A fitted model's guesses for real and hypothetical materials (not first-principles results).

[ML-r2SCAN+U] K2ZrO3 in #206, T = 300 K: isotopically pure lattice thermal conductivity = 2.32 W m-1 K-1
[ML-r2SCAN] Ni3Sn6OsPt2 in Immm: E_form = -0.24 eV per atom
[ML-r2SCAN+rVV10 with HSE06 band edges] La3CuSnSe7 in #173, As_Sn center (remark: further charges may be stable): (0/-) defect level above the top of the valence band = 1.25 eV
[ML-r2SCAN] Zr4CSb2P in #164: estimated E_gap = 0.00 eV
[ML-r2SCAN] TcAl4 in #8, (112) surface: specific surface energy = 1.51 J/m²
[ML-r2SCAN+rVV10] C4H6S4 in #14, (100) surface: IP = 4.88 eV
[ML-HSE06 with spin–orbit coupling] Si0.5Ge0.4375Sn0.0625/Si0.4375Ge0.5625 heterojunction, (001) orientation, at the in-plane lattice constant of Ge (remark: this method failed a lab check): valence band offset (Si0.5Ge0.4375Sn0.0625 relative to Si0.4375Ge0.5625) = -0.02 eV
[an ML model of a learned potential] amorphous Al2O3-MgO-Ta2O5 (molar ratio 56.1:37.4:6.5): volumetric mass density = 3.56 g/cm3
[ML-r2SCAN+rVV10] amorphous ZrO2-SiO2-TiO2 (molar ratio 65:19:16) (remark: a learned potential made the glass): elastic modulus (E) = 120 GPa
[ML-r2SCAN+rVV10] amorphous Ti48Hf29Y23 oxide (remark: a learned potential made the glass): formation energy = -3.59 eV per atom
[ML-r2SCAN] stack with a mixed oxide of strontium (75%) and samarium (25%) between amorphous SiO2 and amorphous HfO2 (remark: a learned potential made the glass; this method failed a lab check; the HfO2 is largely crystalline): V_t shift = -1.026 V
[ML-r2SCAN] crystalline Zr3W in contact with a-ZrO2, interfacial oxygen 7 nm⁻² (remark: a learned potential made the glass): work of separation with slabs frozen at the interface geometry = 3.19 J/m²
[an ML model of a dielectric-dependent hybrid with spin–orbit coupling] Ba0.5Pb0.5TiO3/SrSnO3 heterojunction, (001) orientation, at the in-plane lattice constant of CaHfO3 (remark: this method failed a lab check): valence band offset (Ba0.5Pb0.5TiO3 relative to SrSnO3) = 1.60 eV
[ML-r2SCAN] Mg3Mo in contact with a-HfO2 (remark: a learned potential made the glass): work of separation with slabs frozen at the interface geometry = 1.92 J/m²
[ML-r2SCAN] Na2CCl3 in C2/c: static dielectric constant ε_0 = 5.32
[ML-r2SCAN+rVV10 with HSE06 band edges] F-43m ZrNiSb(100) on C2/m AlNbO4(20-1): valence band offset (ZrNiSb relative to AlNbO4) = 3.21 eV